According to ML-r²SCAN+rVV10, La6Ge3SeS2 (space group C2/m) has a Drude plasma frequency of 1.37 eV.
At the ML-r²SCAN level, Hf6NbAg5 (space group Cmmm, #65) shows a Drude plasma frequency of 3.31 eV.
At the ML-r²SCAN, from the Fermi surface level, ScHfN2 (space group Pmmn) shows a direction-averaged plasma frequency of 6.33 eV.
According to ML-r²SCAN, LaNi12Pb6 (space group Cmc21) has a Drude plasma frequency of 2.12 eV.
According to ML-r²SCAN, SrPdO(PO4) (space group C2/c, #15) has a Drude plasma frequency of 1.58 eV.
At the ML-r²SCAN level, Li3Ga7Ni5PS (space group Cm, #8) shows a Drude plasma frequency of 4.11 eV.
At the ML-r²SCAN level, La3Au3Zn (space group C2/m) shows a Drude plasma frequency of 2.70 eV.
At the ML-r²SCAN level, SmGa6 (space group P4/nbm, #125) shows a Drude plasma frequency of 4.33 eV.
According to ML-r²SCAN, Y2CuIn8 (space group P4/mmm, #123) has a Drude plasma frequency of 5.06 eV.
At the ML-r²SCAN level, Y2Be17 (space group R-3m, #166) shows a Drude plasma frequency of 4.13 eV.
At the ML-r²SCAN level, La2Zn3Sn (space group R-3c, #167) shows a Drude plasma frequency of 2.86 eV.
At the ML-r²SCAN level, Mn5Pd4Sn3 (space group Cmmm, #65) shows a Drude plasma frequency of 3.46 eV.
At the ML-r²SCAN level, Nb14AuGa (space group Cmmm, #65) shows a Drude plasma frequency of 4.53 eV.
At the ML-r²SCAN level, Y2RuZn4Ge2 (space group I4/mmm, #139) shows a Drude plasma frequency of 3.61 eV.
According to ML-r²SCAN, CuPtAu2 (space group P4mm, #99) has a Drude plasma frequency of 7.08 eV.
At the ML-r²SCAN level, Y3Sc11TiAl25Ir4 (space group P4/nmm) shows a Drude plasma frequency of 2.41 eV.